Compound & Space group & Theory & r2SCAN E$_g$ w/ SOC [eV] \\
\hline
SnP2O6 & Cc & ML-r2SCAN + spin-orbit coupling & 4.34 \\
H$_{10}$O$_8$Se & P$\bar{4}$2$_1$c & ML-r2SCAN + spin-orbit coupling & 5.18 \\
Ra$_3$S$_7$Ti$_2$ & I4/mmm & ML-r2SCAN + spin-orbit coupling & 0.20 \\
AgO$_{12}$P$_3$Ti$_2$ & R$\bar{3}$c & ML-r2SCAN + spin-orbit coupling & 2.31 \\
AsCs$_2$KSe$_4$ & I$\bar{4}$2m & ML-r2SCAN + spin-orbit coupling & 1.56 \\
H$_2$O$_6$PbSe$_2$ & Pbam & ML-r2SCAN + spin-orbit coupling & 3.92 \\
B8H8N4O2S & P1 & ML-r2SCAN + spin-orbit coupling & 4.05 \\
K2Rb3H5S5 & P1 & ML-r2SCAN + spin-orbit coupling & 3.68 \\